Estimated by a model fitted to DFT

formula & theory & remark & interfacial work of separation [J/m^2] \\
\hline
film of V$_3$Si (100) [Pm$\bar{3}$n] on PrHg (111) [Pm$\bar{3}$m] & surrogate r2SCAN+rVV10 & - & 2.65 \\
film of MoSi$_2$ (001) [I4/mmm] on LaBi (100) [Fm$\bar{3}$m] & surrogate r2SCAN+rVV10 & - & 1.63 \\
film of YNi$_2$ (100) [Fd$\bar{3}$m] on YMg (110) [Pm$\bar{3}$m] & surrogate r2SCAN+rVV10 & - & 2.62 \\
rutile-structured SnO$_2$ (101) with an Os (0001) overlayer & surrogate r2SCAN+rVV10 & this method failed a lab check: a work of adhesion's change between two substrates & 2.5 \\
Fm-3m PaN(111) on F-43m SiC(100) & surrogate r2SCAN+rVV10 & this method failed a lab check: work of separation & 5.37 \\
film of Ga$_2$Te$_5$ (121) [I4/m] on Th$_2$N$_2$Te (103) [I4/mmm] & surrogate r2SCAN+rVV10 & - & 0.83 \\
film of Ir (110) [Fm$\bar{3}$m] on InI (010) [Cmcm] & surrogate r2SCAN+rVV10 & this method failed a lab check: work of separation & 1.76 \\
film of CaMoO$_4$ (001) [I4$_1$/a] on ZnTiO$_3$ (10$\bar{1}$4) [R$\bar{3}$] & surrogate r2SCAN+rVV10 & - & 0.82 \\
film of Hf (0001) [P6$_3$/mmc] on TaB (111) [Cmcm] & surrogate r2SCAN+rVV10 & - & 5 \\
film of SnO (001) [P4/nmm] on SrN$_2$O$_6$ (100) [Pa$\bar{3}$] & surrogate r2SCAN+rVV10 & - & 0.24 \\
film of AgAlS$_2$ (103) [I$\bar{4}$2d] on BaTiO$_3$ (11$\bar{2}$0) [R3m] & surrogate r2SCAN+rVV10 & - & 1.22 \\
Fm-3m CdF2(110) on Fm-3m MgS(100) & surrogate r2SCAN+rVV10 & - & 1.31 \\
film of NdHg (110) [Pm$\bar{3}$m] on TaON (100) [P2$_1$/c] & surrogate r2SCAN+rVV10 & this method failed a lab check: work of separation & 1.81 \\
film of LaYO$_3$ (100) [Pnma] on Zn$_2$SnO$_4$ (100) [Imma] [spinel (110)] & surrogate r2SCAN+rVV10 & - & 1.84 \\
Fm-3m TaC(100) on Cmcm SrSn(111) & surrogate r2SCAN+rVV10 & - & 1.11 \\
ζ-Fe2N-structured Mo$_2$C (101) with a Ce (111) overlayer & surrogate r2SCAN+rVV10 & this method has passed no lab check, and failed one on pairs that react & 3.83 \\